1. Bi₂CdO₄ (#2): ML-DFT-r2SCAN electronic permittivity by r2SCAN 5.1
2. K₂Ge₄O₉ (#176): ML-r2SCAN0 electronic permittivity 2.7
3. wolframite-type ZnWO₄: ML-DFT-HSE06 electronic permittivity 4.5
4. RbCsPt (#62): ML-DFT-r2SCAN electronic permittivity by r2SCAN 5.6
5. Sr2In2GeB2Se10 (C2/m): ML-DFT-HSE06 electronic permittivity 6.3
6. LaY₃Ta₃V₉O₂₄ (#7): ML-HSE06, on the structure from r2SCAN electronic permittivity 6.3
7. Mn₆V₇P₇H₂₆O₃₄ (#1): ML-DFT-HSE06 electronic permittivity 2.8
8. CsGdZn₃Hg₂Te₇ (#36): ML-DFT-HSE06 electronic permittivity 7.6
9. Pb2La3O9 (Cc): ML-HSE06, on the structure from r2SCAN+U electronic permittivity 4.8
10. Na2MgZn4Cd3F18 (P21/c): ML-DFT-HSE06 electronic permittivity 2.2
11. SbAl₃N₄ (#56): ML-DFT-r2SCAN electronic permittivity by r2SCAN 5.5
12. Cs₂KCoF₆ (#64): ML-r2SCAN+U and HSE06 electronic permittivity 2.3
13. TlAl(TeO4)2 (P-3m1): ML-DFT-HSE06 electronic permittivity 3.1
14. LuHTe (#187): ML-DFT-HSE06 electronic permittivity 9
15. La₇Sc₇Bi₂S₁₄O₁₀ (#1): ML-DFT-HSE06 electronic permittivity 6.2
16. Na2Cd3Cl8 (P21/m): ML-DFT-HSE06 electronic permittivity 2.9